Surrogate-model predictions

I-42m Cu2CdSnTe4 (101) deposited on C2/c BiO2 (100) by ML-r2SCAN+rVV10 → interfacial work of separation 0.45 J m-2
CuPd (110) in contact with NiSi2 (111) by ML-r2SCAN+rVV10 (remark: this method has passed no lab check, and failed one on pairs that react) → interfacial work of separation 3.5 J m-2
Pm-3n V3Sn (111) deposited on R3m Sb2TeSe2 (0001) by ML-r2SCAN+rVV10 (remark: this method failed a lab check: work of separation) → interfacial work of separation 2.39 J m-2
F-43m NiMnSb(110) on R-3m Cs2O(0001) by ML-r2SCAN+rVV10 (remark: this method failed a lab check: work of separation) → interfacial work of separation 0.43 J m-2
P63/mmc Nb4AlC3(0001) on P63mc BeO(10-10) by ML-r2SCAN+rVV10 (remark: this method failed a lab check: work of separation) → interfacial work of separation 1.36 J m-2
R-3 ZnGeO3 (0001) deposited on F-43m InAs (111)A by ML-r2SCAN+rVV10 → interfacial work of separation 0.78 J m-2
P4/nmm InBi (001) deposited on P6_3/mmc Nb2GaC (0001) by ML-r2SCAN+rVV10 → interfacial work of separation 2.42 J m-2
Fm-3m Cu (100) deposited on Cmcm VB (111) by ML-r2SCAN+rVV10 → interfacial work of separation 3.86 J m-2
Pbcn W2C (010) deposited on I4/mcm Ta5Ge3 (110) by ML-r2SCAN+rVV10 → interfacial work of separation 5.46 J m-2
Mg(0001) on CaTiO3(100) (orthorhombic perovskite structure) by ML-r2SCAN+rVV10 (remark: this method failed a lab check: a work of adhesion's change between two substrates) → interfacial work of separation 0.92 J m-2
Fm-3m LiF (100) deposited on P4_2/mnm TiO2 (100) by ML-r2SCAN+rVV10 → interfacial work of separation 0.26 J m-2
Fm-3m PaN (111) deposited on P6/mmm SrPd5 (0001) by ML-r2SCAN+rVV10 → interfacial work of separation 4.96 J m-2
I4_1/a CaMoO4 (112) deposited on R-3m KLaO2 (0001) by ML-r2SCAN+rVV10 → interfacial work of separation 0.37 J m-2
P6/mmm TiB2 (0001) deposited on Fm-3m SrO (100) by ML-r2SCAN+rVV10 (remark: this method failed a lab check: work of separation) → interfacial work of separation 1.14 J m-2
Sr (001) in contact with GaN (10−10) by ML-r2SCAN+rVV10 (remark: this method failed its lab check) → interfacial work of separation 1.58 J m-2
CoAl(110) on CdF2(111) (fluorite structure) by ML-r2SCAN+rVV10 (remark: this method failed a lab check: a work of adhesion's change between two substrates) → interfacial work of separation 1.06 J m-2